Estimates, from a fitted model

For each compound: ML-estimated lattice thermal conductivity [W m⁻¹ K⁻¹]; ML-estimated thermal conductivity [W m⁻¹ K⁻¹]
Ba₀.₉₂Fe₄Sb₁₁.₃₁₇₆Bi₀.₇₂₂₄ is 1.60 1.7
Bi₂InSr is 0.90 12
SnErLa is 3.02 3.8
F4̄3m Sm₀.₀₈Er₀.₉₂Ni₀.₉₆Sb is 3.27 2.8
Sb₂TeNi is 2.63 18
CaEu2Bi2 is 1.30 1.5
GaP₀.₆₈As₀.₃₂ is 34.1 26
Ni₂₃Ge₆ is 4.84 23
CuIn₀.₄₄Al₀.₅₆Te₂ is 4.26 2.9
Ba2MnAs2 is 1.38 1.5
Ge0.99Ti0.0192Ga0.0008Te is 1.71 1.7
I4̄2d Ga₀.₉₇In₀.₀₃CuSe₂ is 5.1 4.5
TiNi₂Sb₂Pt is 2.81 10
Cu3SnTe3 is 1.12 1.2
Ta₀.₈₁Al₀.₀₅Co₀.₉₅Sb is 2.75 4.1
CdSb₂O is 1.59 2.2
Eu₀.₉₅₀₄Se₀.₀₀₉₆Fe₄Sb₁₁.₉₄ is 1.66 1.8
FeGe3Rh2Se4S6 is 6.1 2.9
Pnma MnPPd is 3.15 6.5
Nb₀.₈₅Co₀.₂Rh₀.₈Sb is 3.56 3.3
MgCeGe is 4.29 2.8
NbAg7Se6 is 0.376 0.30
Ca₀.₉₈Fe₃.₉₂Ru₀.₀₈Sb₁₂.₀₈ is 1.58 1.7
Bi₂Zn₂Eu is 1.92 2.3